* Sc₃MoN₄ in Pm-3m, No. 221, V_N×, μ_N at the N-rich limit: ML-DFT-r2SCAN energy of formation 2.7 eV
* Y₂Rh₅Co₁₂ in R-3m, No. 166, V_Co×, μ_Co at the Co-rich limit: ML-DFT-r2SCAN energy of formation 1.4 eV